## Sc6Co2Si (Immm)
ML-DFT (r2SCAN) results
remark: without LO-TO splitting
top optical phonon: 317 cm-1

## Ba3MnHf2O9 (P-3m1)
ML-r²SCAN+U results
remark: without LO-TO splitting
top optical phonon: 778 cm-1

## AgFeZrS4 (Imma)
ML-DFT (r2SCAN) results
remark: without LO-TO splitting
top optical phonon: 361 cm-1

## monoclinic TbO(OH)
ML-DFT (r2SCAN) results
remark: without LO-TO splitting
top optical phonon: 3772 cm-1